Machine-learning estimates for known or invented materials

## cubic Cs2PdBr6 (space group Fm-3m), (211) surface plane, from the bulk band edges
ML-r²SCAN+rVV10 results
ionization potential: 6.69 eV

## rhombohedral CdAl4P4Se (space group R3m), (11-20) surface plane, from the bulk band edges
ML-r²SCAN results
ionization potential: 5.73 eV

## monoclinic Sr2InScO6 (space group P21/c), (001) surface plane, from the bulk band edges
ML-r²SCAN results
ionization potential: 4.63 eV

## monoclinic La2O2(CO3) (space group C2/c), (010) surface plane, from the bulk band edges
ML-HSE06 results
ionization potential: 6.67 eV